Machine-learning estimates, not calculations

| Compound | Functional | Remark | Work of separation [J/m2] |
|---|---|---|---|
| Cmcm ZrSi₂(010)/Pm3̄m Ni₃Si(100) interface | surrogate r²SCAN+rVV10 | - | 5.29 |
| C2/m Ni₃Sn₄(100)/Cmc2₁ Bi₂SiO₅(100) interface | surrogate r²SCAN+rVV10 | this method failed a lab check: work of separation | 1.44 |
| C2/m Ga₄GeO₈(001)/Pm3̄m KHgF₃(110) interface | surrogate r²SCAN+rVV10 | - | 1.68 |
| R3̄c Ti₂O₃(112̄0)/P6/mmm BaAg₅(101̄0) interface | surrogate r²SCAN+rVV10 | - | 1.19 |
| P6₃/mmc Ta₂AlC(0001)/I4/m Ga₂Te₅(121) interface | surrogate r²SCAN+rVV10 | this method failed a lab check: work of separation | 3.07 |
| Pm-3m ScPt3(110) on Cmm2 V2MoO8(010) | surrogate r²SCAN+rVV10 | this method failed a lab check: work of separation | 2.47 |
| Pm3̄m NbRh₃(100)/I4̄ Zr₃Te(100) interface | surrogate r²SCAN+rVV10 | - | 4.03 |
| Pm3̄m Cu₃Au(111)/Fm3̄m LuS(100) interface | surrogate r²SCAN+rVV10 | - | 1.98 |
| Cmcm ScGe₂(010)/Fm3̄m Co₂MnSi(211) interface | surrogate r²SCAN+rVV10 | - | 3.39 |
| Fd-3m ZrMo2(100) on P63/mmc NiSb(10-11) | surrogate r²SCAN+rVV10 | - | 3.65 |
| Pm3̄m ErMg(111)/P6₃mc AlN(0001)A interface | surrogate r²SCAN+rVV10 | this method failed a lab check: work of separation | 3.4 |
| P2₁/c Co₂Al₉(001)/I4̄2d CdSiAs₂(101) interface | surrogate r²SCAN+rVV10 | this method failed a lab check: work of separation | 1.24 |
| R3̄m RbPrSe₂(101̄1)/Pnma Ca₂GeO₄(100) interface | surrogate r²SCAN+rVV10 | - | 0.74 |
| Pm3̄m ZrIr₃(100)/Fm3̄m LuS(100) interface | surrogate r²SCAN+rVV10 | - | 3.62 |
| Pn3̄m SiC₂N₄(110)/R3̄m CuRhO₂(101̄4) interface | surrogate r²SCAN+rVV10 | - | 0.81 |
| F4̄3m LiAlSi(100)/Pm3̄m BaSnO₃(110) interface | surrogate r²SCAN+rVV10 | - | 2.88 |